Np2Sc2Si4P [P4/mbm]
functional: ML-DFT (r2SCAN)
electrical resistivity at 300 K: 90 μΩ-cm

Ta48Mn3Nb2W27 [Fmmm]
functional: ML-DFT (r2SCAN)
electrical resistivity at 300 K: 19 μΩ-cm

TiTaWAl [P4mm]
functional: ML-DFT (r2SCAN)
electrical resistivity at 300 K: 29 μΩ-cm

La5Tl2Zn3P3 [P4/mnc]
functional: ML-PBEsol+SOC
electrical resistivity at 300 K: 109 μΩ-cm

Ti3W [P4/mmm]
functional: ML-PBEsol+SOC
electrical resistivity at 300 K: 67 μΩ-cm

Ir2ZrSi [Pm]
functional: ML-PBEsol+SOC
electrical resistivity at 300 K: 71 μΩ-cm

ScPt2In2 [Pmmn]
functional: ML-DFT (r2SCAN)
electrical resistivity at 300 K: 22 μΩ-cm

La3O4 [I-43d]
functional: ML-DFT (r2SCAN)
electrical resistivity at 300 K: 223 μΩ-cm